| Crystal | Method | Remark | n-type barrier height [eV] |
|---|---|---|---|
| Ta contact on SiGe(110) | ML-r²SCAN with HSE06 band edges | this method failed a lab check | 0.62 |
| Ba contact on AlGaN2(000-1) | ML-r²SCAN with HSE06 band edges | this method failed a lab check | 2.68 |
| Tb contact on 6H-SiC(0001) | ML-r²SCAN with HSE06 band edges | this method failed a lab check; 4f levels left out | 0.91 |
| Ag3Sn contact on BeTe(110) | ML-r²SCAN with HSE06 band edges | this method failed a lab check | 1.87 |
| TaRu contact on diamond(100) | ML-r²SCAN with HSE06 band edges | this method failed a lab check | 4.16 |
| Pt3Ga contact on BAs(110) | ML-r²SCAN with HSE06 band edges | this method failed a lab check | 1.43 |
| CuAl contact on AlGaN2(0001) | ML-r²SCAN with HSE06 band edges | this method failed a lab check | 1.27 |
| Ni2B contact on AlP(001) | ML-r²SCAN with HSE06 band edges | this method failed a lab check | 0.78 |
| Lu5Si3 contact on BAs(001) | ML-r²SCAN with HSE06 band edges | this method failed a lab check | 0.98 |
| TiCr2 contact on c-BN(110) | ML-r²SCAN with HSE06 band edges | this method failed a lab check | 3.14 |
| YC2 contact on c-BN(110) | ML-r²SCAN with HSE06 band edges | this method failed a lab check | 2.17 |
| PdSn4 contact on ZnTe(110) | ML-r²SCAN with HSE06 band edges | this method failed a lab check | 1.20 |
| Ca contact on ZnO(0001) | ML-r²SCAN with HSE06 band edges | this method failed a lab check | -0.03 |
| Zr2Rh contact on α-Ga2O3(0001) | ML-r²SCAN with HSE06 band edges | this method failed a lab check | 0.02 |
| PtSn on CdSe(0001) | ML-r²SCAN with HSE06 band edges | this method failed a lab check | 0.01 |
| RhGa contact on AlN(000-1) | ML-r²SCAN with HSE06 band edges | this method failed a lab check | 2.98 |